At the ML-r2SCAN level, ordered Hg$_{0.5}$Zn$_{0.5}$S(010) surface (Cc) (from the bulk band edges) shows a VBM depth below vacuum of 5.99 eV. According to ML-r2SCAN, Ac$_{2}$BiIrO$_{8}$ (P$\bar{1}$) has a bulk elastic modulus of 111 GPa. According to ML-HSE06, LuTa$_{3}$N$_{6}$(100) surface (P2$_{1}$/m) (from the bulk band edges) has a VBM depth below vacuum of 5.32 eV. According to ML-r2SCAN, PbY$_{4}$Te$_{3}$(101) surface (I4/mmm) has a CO adsorption energy (r2SCAN) of -1.20 eV. According to ML-r²SCAN+rVV10, xenon(100) with a trigonal silicon nitride (10$\bar{1}$0) overlayer (remark: this method failed a lab check) has a work of separation W$_{sep}$ of 0.25 J/m². At the ML-r2SCAN level, CuSi$_{2}$P$_{3}$ (Cc) (remark: without LO-TO splitting) shows a highest optical phonon frequency at Γ of 521 cm⁻¹. At the ML-HSE06 level, LiYMgTe$_{3}$ (P6$_{3}$22) shows a predicted VBM–CBM gap of 1.82 eV. At the ML-r²SCAN with HSE06 band edges level, an arsenic-on-silicon substitution ($\mathrm{As_{Si}}$) in Cu$_{2}$SiSeS$_{2}$ (Imm2) (under the most favorable growth conditions for the defect) (remark: further charges may be stable) shows a formation energy for E$_{F}$ in the middle of the band gap of 1.61 eV. At the ML-HSE06 + SOC level, the Ga$_{0.1875}$In$_{0.8125}$As/In$_{0.125}$Al$_{0.875}$As$_{0.5}$Sb$_{0.5}$ heterojunction grown on InP(001) (remark: this method failed a lab check) shows a barrier height for electrons going from In$_{0.8125}$Ga$_{0.1875}$As to In$_{0.125}$Al$_{0.875}$As$_{0.5}$Sb$_{0.5}$ of 1.08 eV. At the ML-HSE06 level, Ba$_{3}$(Te$_{2}$O$_{5}$)(TeO$_{3}$)Br$_{2}$ (Pnma) shows a predicted VBM–CBM gap of 4.62 eV. According to ML-r2SCAN, Ca4Ga3RuAu3 (Pm) has a bulk resistivity at room temperature of 51 μΩ cm. At the ML-r2SCAN level, the neutral zirconium vacancy ($\mathrm{V_{Zr}}$) in Zr$_{3}$Sb$_{4}$C$_{6}$ (R$\bar{3}$m) (Zr-rich) shows an energy of formation of 6.17 eV. At the ML-r2SCAN level, the neutral titanium vacancy ($\mathrm{V_{Ti}}$) in Ti$_{2}$Fe (I4/mmm) (Ti-rich) shows an energy of formation of 2.51 eV. According to an ML model of a learned potential, SrO–SiO$_{2}$–Sc$_{2}$O$_{3}$–MgO glass (47.1 mol% SrO, 33.2 mol% SiO$_{2}$, 7 mol% Sc$_{2}$O$_{3}$, 12.8 mol% MgO) has a mass density of 3.70 g/cm^3. At the ML-r²SCANh level, K$_{3}$B$_{5}$O$_{8}$(OH)$_{2}$ (P4$_{2}$/nbc) shows an enthalpy of formation of -2.37 eV atom⁻¹. According to ML-r2SCAN, the (1-30) surface of Li3Zn4NbSe4O4 (P-1) has a surface formation energy of 0.38 J/m². At the ML-r2SCAN level, Se$_{62}$Ge$_{23}$Sn$_{15}$ glass (remark: a learned potential made the glass) shows a static relative permittivity ε$_{r}$ of 15.5. At the ML-r²SCAN+rVV10 level, Bi(0001) on C-ended Ti3AlC(111) (antiperovskite structure) (remark: this method failed a lab check) shows a work of separation W$_{sep}$ of 1.26 J/m². According to ML-r²SCAN with hybrid band edges, molybdenum diselenide monolayer covered by amorphous Nb$_{0.8}$Sr$_{0.2}$O$_{1.6}$N$_{0.4}$ (remark: a learned potential made the glass; this method failed a lab check) has an electron barrier height of 0.44 eV. According to ML-r²SCAN+rVV10, copper(111) with an indium monoselenide (0001) (P6$_{3}$/mmc) overlayer (remark: this method failed a lab check) has a work of separation W$_{sep}$ of 0.88 J/m². At the ML-r2SCAN level, the neutral oxygen vacancy ($\mathrm{V_{O}}$) in FeW$_{2}$O$_{6}$ (Immm) (O-rich) shows an energy of formation of 5.03 eV. At the ML-r2SCAN level, Sr$_{3}$CoRhO$_{6}$(112) surface (C2/c) shows a surface formation energy of 1.09 J/m². At the ML-r2SCAN level, GdLiO$_{2}$(01$\bar{1}$8) surface (R$\bar{3}$m) (from the bulk band edges) shows a VBM depth below vacuum of 4.85 eV. At the ML-r2SCAN level, SrO–HfO$_{2}$ glass (67 mol% SrO, 33 mol% HfO$_{2}$) (remark: a learned potential made the glass) shows a static relative permittivity ε$_{r}$ of 14.4.